These calculated values have been blurred a little, so none is exact

1. baddeleyite-type hafnium dioxide, Ta-Sr pair (TaHf–SrHf): approximate HSE06 transition level above valence band (-1/-2) 4.84 eV